LiNp$_{2}$Se$_{6}$ (space group Immm, orthorhombic)
functional: ML-r2SCAN+rVV10
least unscreened plasma energy over polarisations: 0.31 eV

Ni2ZrPd (space group P63/mmc)
functional: ML-r²SCAN
least unscreened plasma energy over polarisations: 2.38 eV